Properties predicted by machine learning for known or invented materials (not first-principles results).

## P6/mmm YCu5(0001) on P63/mmc AuSn(10-11)
ML-r2SCAN+rVV10 results
remark: this method failed a lab check
work of separation: 2.59 J/m2

## pyrite-type RuSe2(100) covered by orthorhombic BaCO3(001)
ML-r2SCAN+rVV10 results
remark: this method failed a lab check
work of separation: 0.38 J/m2